Formula, Method, Remark, Work of interfacial separation per unit area [J/m²]
Re-terminated rhenium diboride-type ReB2(0001)–Ru(0001) interface, ML-r²SCAN+rVV10, this method failed a lab check, 5.75